ML estimates for materials that may not exist.

With an ML model of the study of adsorption in HSE06 (starting from r2SCAN's structures), we obtain for the (112) surface of NdW2Al2 (space group P4/nmm) an energy of carbon adsorption with the Heyd–Scuseria–Ernzerhof (HSE06) functional of 1.2 eV.
Calculations on the (112) surface of W2CoC2 (space group Immm) with an ML model of the study of adsorption in HSE06 (starting from r2SCAN's structures) yield an energy of adsorption of OH from the Heyd–Scuseria–Ernzerhof (HSE06) functional of -0.8 eV.
Calculations on the (-112) surface of Fe3Co (space group P-1) with an ML model of the study of adsorption in HSE06+D4 (starting from r2SCAN's structures) yield an energy of adsorption of OH from the D4-corrected HSE06 hybrid functional of -1.0 eV.
With ML-RPBE, we obtain for the (001) surface of Nb2Se (space group C2/m) an adsorption energy of H2O calculated with the RPBE functional of -0.4 eV.
With ML-RPBE, we obtain for the (10-1) surface of Ca3NiCu3 (space group C2/m) an adsorption energy of CO calculated with the RPBE functional of -1.4 eV.
With ML-RPBE, we obtain for the (001) surface of Pr2ZrCo2 (space group Immm) an Ead of S using RPBE of -3.2 eV.
Calculations on the (13-1) surface of Cu3Sc2CoO6 (space group C2/m) with ML-RPBE yield an Ead of N using RPBE of 2.1 eV.
With ML-RPBE, we obtain for the (101) surface of Zr2ReBe (space group P4/mmm) an Ead of Cl using RPBE of -2.3 eV.
With ML-RPBE, we obtain for the (001) surface of LaScCu2 (space group P4/mmm) an Ead of H using RPBE of -0.5 eV.
Calculations on the (10-1) surface of Sr4CaS5 (space group P21) with an ML model of the study of adsorption in HSE06+D4 (starting from r2SCAN's structures) yield a F adsorption energy (HSE06+D4) of 0.8 eV.
Calculations on the (010) surface of Mn2Al3Cr2B7 (space group Pma2) with an ML model of the study of adsorption in HSE06+D4 (starting from r2SCAN's structures) yield a H adsorption energy (HSE06+D4) of -0.7 eV.
Calculations on the (10-10) surface of Cr3Ni3Pd (space group P63/mmc) with an ML model of the study of adsorption in HSE06+D4 (starting from r2SCAN's structures) yield a F adsorption energy (HSE06+D4) of -1.4 eV.
With ML-RPBE, we obtain for the (113) surface of TiMnP2 (space group P4/mmm) an Ead of N using RPBE of 0.0 eV.
With ML-RPBE, we obtain for the (20-1) surface of Cu2SeTe3 (space group C2/m) an adsorption energy of OOH calculated with the RPBE functional of 4.3 eV.
Calculations on the (112) surface of Pd2NbGa (space group I4/mmm) with ML-RPBE yield an adsorption energy of CO calculated with the RPBE functional of -1.4 eV.
Calculations on the (102) surface of LaTh2AlSi4 (space group Amm2) with an ML model of the study of adsorption in HSE06 (starting from r2SCAN's structures) yield an energy of adsorption of OH from the Heyd–Scuseria–Ernzerhof (HSE06) functional of -1.7 eV.
With ML-RPBE, we obtain for the (30-32) surface of Ni2As (space group P-62m) an Ead of H using RPBE of -0.4 eV.
Calculations on the (001) surface of Ba2Mn2Sn2GeO12 (space group P-1) with an ML model of the study of adsorption in HSE06+D4 (starting from r2SCAN's structures) yield an energy of adsorption of CO from the D4-corrected HSE06 hybrid functional of -0.6 eV.
With ML-RPBE, we obtain for the (1-20) surface of CsInSi7Te12 (space group P1) an Ead of S using RPBE of -0.1 eV.
Calculations on the (100) surface of CrFeSbAs2 (space group P21/c) with ML-RPBE yield an Ead of H using RPBE of 0.0 eV.
With ML-RPBE, we obtain for the (101) surface of ScNiAl (space group Pnma) an Ead of N using RPBE of -1.4 eV.
Calculations on the (011) surface of YOsB2 (space group Pnma) with an ML model of the study of adsorption in HSE06 (starting from r2SCAN's structures) yield an energy of hydrogen adsorption with the Heyd–Scuseria–Ernzerhof (HSE06) functional of -1.1 eV.
With ML-RPBE, we obtain for the (10-11) surface of Fe3Te4 (space group R-3) an adsorption energy of OH calculated with the RPBE functional of 0.8 eV.
With ML-RPBE, we obtain for the (10-11) surface of InGeAu2 (space group R-3m) an Ead of H using RPBE of 0.3 eV.
With an ML model of the study of adsorption in HSE06 (starting from r2SCAN+rVV10's structures), we obtain for the (001) surface of Nb12MoO33 (space group P1) an energy of hydrogen adsorption with the Heyd–Scuseria–Ernzerhof (HSE06) functional of -0.5 eV.
With an ML model of the study of adsorption in HSE06 (starting from r2SCAN's structures), we obtain for the (10-12) surface of La3Sn2H (space group P-3m1) an energy of chlorine adsorption with the Heyd–Scuseria–Ernzerhof (HSE06) functional of -2.6 eV.
With ML-RPBE, we obtain for the (201) surface of CuRu2O6 (space group P42/mnm) an Ead of H using RPBE of -1.4 eV.
With ML-RPBE, we obtain for the (021) surface of Yb2Ni3B6 (space group Cmmm) an adsorption energy of OH calculated with the RPBE functional of -1.3 eV.
With an ML model of the study of adsorption in HSE06 (starting from r2SCAN's structures), we obtain for the (0001) surface of HfTaSnC (space group P-3m1) an energy of sulfur adsorption with the Heyd–Scuseria–Ernzerhof (HSE06) functional of -3.3 eV.
Calculations on the (101) surface of Fe8As (space group I4/mmm) with an ML model of the study of adsorption in HSE06 (starting from r2SCAN's structures) yield an energy of adsorption of OH from the Heyd–Scuseria–Ernzerhof (HSE06) functional of -0.8 eV.
With an ML model of the study of adsorption in HSE06 (starting from r2SCAN's structures), we obtain for the (110) surface of UFe4Sn8 (space group I4/mmm) an energy of hydrogen adsorption with the Heyd–Scuseria–Ernzerhof (HSE06) functional of -0.3 eV.
Calculations on the (010) surface of NbGaSi (space group Cmcm) with ML-RPBE yield an Ead of N using RPBE of 0.1 eV.